These calculated values have been blurred a little, so none is exact.

Property: segregation energy at the deepest site; system: Co alloyed with K (T = 400 K); approximate DFT-r2SCAN value: -2.85 eV.
The valence band offset (Si less Si0.75Ge0.25) for the interface of Si on Si0.75Ge0.25(001) (remark: the alloy is an ordered stand-in), according to approximate DFT-HSE06, is -0.1 eV.
Q: What is the approximate r²SCAN+rVV10 with HSE06 band edges valence offset (film less substrate) for Y2Si2O7 (110)/ZnTe (110)? A: about -2.6 eV.
With exchange and correlation described by approximate DFT-HSE06, the binding energy (positive if they attract) (between neutral defects) for boron at a substitutional site paired with a hydrogen interstitial defect in diamond (C) is 4.1 eV.
According to approximate DFT-r2SCAN, the segregation energy (from the interior of Si0.25Ge0.75) for Ge on (001)-oriented Si0.25Ge0.75 with C occupying Ge or Si lattice sites at the interface (incorporated dose: 1.59x10^14 at/cm2) (remark: the alloy is an ordered stand-in) equals about -0.03 eV.
According to approximate HSE06 + spin-orbit coupling, the segregation energy from the bulk for Ga for Ge in plane 3 (site 3, with 2 Ge and 2 Si as neighbours) at a contact of amorphous Ti0.50(Si,Ge)0.50 on Si0.5Ge0.5, sample 10 equals about -0.46 eV.
For reference, the approximate DFT-r2SCAN migration barrier (in all three dimensions) for diffusion of interstitial manganese in Ge (q = +2, unpaired electrons: 5) is about 0.4 eV.
Estimated migration barrier (within the (1 0 0) plane) for diffusion of interstitial aluminum in monoclinic ZrO2 (q = +3) (approximate DFT-r2SCAN): about 1.89 eV.
With the approximate DFT-r2SCAN functional, the migration barrier (along [0 0 1]) for diffusion of interstitial sulfur in polar orthorhombic HfO2 (q = +2) works out to about 0.96 eV.
We consider an YOI/PbFI van der Waals heterostructure (remark: this method failed a lab check: barrier for holes), for which the approximate r²SCAN+rVV10 with HSE06 band edges hole barrier from the lower sheet into the upper is about 0.02 eV.
The table lists the approximate r²SCAN+rVV10 with HSE06 band edges valence offset (film less substrate) for P-4m2 AlInAs2(100) [zincblende (110)] on R-3m CsICl2(12-32) as about 1.32 eV.
Approximate r²SCAN+rVV10 work of separation for F-43m CdS(110) on P4mm BaTiO3(100): about 0.7 J/m².
